Surrogate-model predictions

According to ML-estimated HSE06, B on Si's site next to interstitial Cu in α-quartz SiO2 (space group P3221) (remark: shallow levels aren't counted) has a (0/1+) charge transition level above the VBM of 2.74 eV. According to surrogate HSE06, a defect pair of tungsten substituting for carbon and a silicon-site vacancy (W_C–V_Si) in 4H-silicon carbide (remark: shallow levels aren't counted) has a (0/1+) charge transition level above the VBM of 1.14 eV. At the ML-HSE06 level, a defect pair of phosphorus substituting for oxygen and an oxygen interstitial (P_O–O_i) in monoclinic hafnia (space group P21/c) (remark: shallow levels aren't counted) shows a (3+/5+) charge transition level above the VBM of 1.44 eV. At the surrogate HSE06 level, Ge on Al's site next to interstitial Cl in wurtzite AlN (space group P63mc) (remark: shallow levels aren't counted) shows a (0/1+) charge transition level above the VBM of 2.61 eV. At the surrogate HSE06 level, Pt on Si's site next to interstitial vanadium (V, which isn't a vacancy) in diamond cubic Si (space group Fd-3m) (remark: shallow levels aren't counted) shows a (1+/2+) charge transition level above the VBM of 0.04 eV. According to ML-predicted HSE06, a defect pair of yttrium substituting for gallium and the manganese interstitial (Y_Ga–Mn_i) in wurtzite gallium nitride (space group P63mc) (remark: shallow levels aren't counted) has a (0/1+) charge transition level above the VBM of 2.32 eV. At the ML-estimated HSE06 level, a defect pair of germanium substituting for aluminum and the sodium interstitial (Ge_Al–Na_i) in alpha-aluminum oxide (space group R-3c) (remark: shallow levels aren't counted) shows a (2-/0) charge transition level above the VBM of 7.13 eV. According to surrogate HSE06, a defect pair of silver substituting for hafnium and sodium substituting for zirconium (Ag_Hf–Na_Zr) in ordered Hf0.5Zr0.5O2 (space group Pc) (chemically ordered alloy) (remark: shallow levels aren't counted) has a (4-/3-) charge transition level above the VBM of 2.03 eV. According to estimated HSE06, a defect pair of boron on a lattice site and the nitrogen interstitial (B_C–N_i) in C (carbon) (space group Fd-3m) (remark: shallow levels aren't counted) has a (2-/1-) charge transition level above the VBM of 4.53 eV. At the estimated HSE06 level, a defect pair of beryllium substituting for indium and lutetium substituting for gallium (Be_In–Lu_Ga) in InGaZnO4 (IGZO) (space group P2/m) (chemically ordered alloy) (remark: shallow levels aren't counted) shows a (0/1+) charge transition level above the VBM of 0.58 eV. At the ML-predicted HSE06 level, a defect pair of indium on a lattice site and the vanadium interstitial in diamond-cubic germanium (remark: shallow levels aren't counted) shows a (0/1+) charge transition level above the VBM of 0.55 eV. According to ML-HSE06, a defect pair of arsenic substituting for oxygen and lanthanum substituting for zirconium (As_O–La_Zr) in monoclinic zirconium dioxide (space group P21/c) (remark: shallow levels aren't counted) has a (2+/4+) charge transition level above the VBM of 2.01 eV.